According to ML-HSE06, C12Ni14N2O10Pa (space group P-1, No. 2) has a predicted band gap of 0.40 eV.
At the ML-r2SCAN level, amorphous Si3C (mass density 2.440 g cm⁻³) (remark: a learned potential made the glass) shows a static dielectric constant of 17.5.
According to ML-HSE06, AuPb3K5I12 (space group Pm, No. 6) has a predicted band gap of 2.74 eV.
At the ML-r2SCAN+rVV10 level, a CuZn(110) coating on Al-terminated V2AlC(0001) (remark: this method failed a lab check) shows a work of separation of 2.87 J/m².
According to ML-r2SCAN, the interchange of one Ca atom and one Sc atom in Sc4Ca3Sr3O12 (space group R3, No. 146) (charge: 0) has an energy to exchange two nearby atoms of 0.97 eV.
According to ML-r2SCAN+rVV10 with HSE06 band edges, an Ag(111) coating on YTaO4(010) has an electron barrier of 1.19 eV.
At the ML-r2SCAN level, Hf5Ta3Sr2N10 (space group C2/m, No. 12) shows a shear modulus of 154 GPa.
According to ML-r2SCAN, LaPt2Sn2 (space group P21/m) has a plasma frequency of 4.32 eV.
According to ML-r2SCAN, PbOsSc2 (space group Fm-3m, No. 225) has a bulk modulus of 115 GPa.
At the ML-r2SCAN level, CuPrHfGeSi2 (space group Fmmm, No. 69) (remark: 4f levels left out) shows a predicted band gap of 0.00 eV.
At the ML-r2SCAN level, an isolated Fe solute atom in Pd (palladium) shows a heat of solution from its element of -0.81 eV.
At the ML-r2SCAN level, KCdAuO3 (space group P2) shows a shear modulus of 21.7 GPa.